Output of a DFT surrogate for known or invented materials (not first-principles results):

ML-r2SCAN gives cubic WRu₂Zn [Fm3̄m, cubic] a K_0 of 281 GPa. ML-r2SCAN gives orthorhombic La₂YMg₃Ru₂B [Cmce, orthorhombic] a K_0 of 59 GPa.